Note: every value here is a machine-learned estimate of the named method's result; none was calculated or measured. Some random noise has been added.

The pair stabilization energy (energy saved by combining two neutral defects into a neutral complex) for substitutional Sc on the Ge site and Ta at a site normally held by Ge in adjacent positions in the SiGe, ordered as zinc blende (the real alloy is random) lattice, according to ML-predicted HSE06, is about 1.5 eV.
Density functional theory with ML-predicted HSE06 puts the binding energy of the added interstitial for one Ag atom in an interstitial position added to a monovacancy with three S substituted in its first shell in Si (remark: all defects neutral) at about 2.6 eV.
Q: What is the ML-predicted HSE06 stepwise interstitial binding energy for one Ta atom in an interstitial position trapped by a vacancy with four P on neighbouring lattice sites in germanium (remark: all defects neutral)? A: 3.0 eV.
The short answer is that the ML-predicted HSE06 defect-defect binding energy for O occupying one Ge site as a nearest neighbour of a single Cl interstitial in germanium (remark: all defects neutral) is 2.3 eV.
For the nearest-neighbour pair of substitutional Cd and Pd at an interstitial site in Ge, the complex binding energy (sum of the two neutral formation energies minus that of the neutral pair) at the ML-predicted HSE06 level of theory is 1.5 eV.
In the case of substitutional Cd on the Ge site and an extra Pd atom between lattice sites on neighbouring sites in SiGe, the pair binding strength (energy by which the neutral pair lies below its separate neutral constituents) from ML-predicted HSE06 is 1.7 eV.
With exchange and correlation described by ML-predicted HSE06, the interstitial detachment energy (cost of moving the added interstitial far from the cluster, all species neutral) for the defect in silicon made by adding one H atom in an interstitial position to a vacancy with three Ge on neighbouring lattice sites is 2.44 eV.
Evaluating the sequential binding energy (energy with which the preformed neutral cluster holds one further neutral interstitial) for interstitial Ta bound to a vacancy with one Ga on neighbouring lattice sites in Si with ML-predicted HSE06 gives 2.9 eV.
The ML-predicted HSE06 data give the overall binding energy for a vacancy decorated with one P and one C on adjacent substitutional sites in Ge (remark: all defects neutral) as about 1.4 eV.
Within ML-predicted HSE06, the sequential binding energy (energy with which the preformed neutral cluster holds one further neutral interstitial) for Ta at an interstitial site trapped by a vacancy with two In on neighbouring lattice sites in germanium comes to 2.0 eV.
Method: ML-predicted HSE06; property: binding energy (drop in energy from two distant neutral defects to one neutral pair); structure: Re on a host lattice site immediately neighbouring substitutional C in Si (Fd-3m); value: 0.86 eV.
ML-predicted HSE06 total vacancy-dopant binding energy for a complex of one vacancy and four P on adjoining lattice sites in silicon (remark: all defects neutral): 6.7 eV.
The ML-predicted HSE06 data give the total binding energy (energy released on assembling the neutral cluster from isolated neutral defects) for the vacancy-centred Bi3ZnV cluster in Ge (Fd-3m) as 5.8 eV.
